{"compound": "Mg2InO4", "space_group": "P21/m", "method": "ML-r²SCAN+U", "volume per atom [Å^3/atom]": 11.5}
{"compound": "CaMgNi2O4", "space_group": "I-42m", "method": "ML-r²SCAN", "effective mass of electrons in the (001) plane [m0]": 1.11}
{"compound": "Pd(001) on a N-terminated Ta2N(11−21) substrate", "method": "ML-r²SCAN+rVV10", "remark": "this method failed a lab check", "wetting angle θ [degrees]": 56}
{"compound": "tetragonal BaZrN2(001)/cubic CaO(100) heterojunction", "method": "ML-r²SCAN+rVV10 with HSE06 band edges", "conduction-band offset (film minus the substrate) [eV]": -1.55}
{"compound": "U2TaBiAs3", "space_group": "R3m", "method": "ML-r²SCAN", "figure of merit ρλ along the optimal transport axis [×10⁻¹⁶ Ω m²]": 34.9}
{"compound": "SrGa2Sb2O7", "space_group": "R32", "method": "ML-r²SCAN", "formation energy per atom including spin-orbit coupling [eV atom⁻¹]": -2.02}
{"compound": "FrMnO4", "space_group": "P21/c", "method": "ML-r²SCAN", "c-axis electron effective mass [m0]": 8.9}
{"compound": "V4Ni5Al", "space_group": "P4/mmm", "method": "ML-r²SCAN", "stiffness coefficient c44 [GPa]": 130.9}
{"compound": "BaAl2SiO3N2", "space_group": "P212121", "system": "at 300 K", "method": "ML-r²SCAN", "median mean free path of heat-carrying phonons [nm]": 8.3}
{"compound": "LaIrP", "space_group": "P213", "method": "ML-r²SCAN", "reflectivity (450 nm) [%]": 48.7}
{"compound": "ScB9N", "space_group": "R-3m", "method": "ML-r²SCAN", "volume per atom [Å^3/atom]": 8.06}
{"compound": "Li4La4Ta2SbIr3", "space_group": "P-3m1", "method": "ML-r²SCAN", "bulk resistivity times mean free path along the axis where the product is largest [×10⁻¹⁶ Ω m²]": 48.5}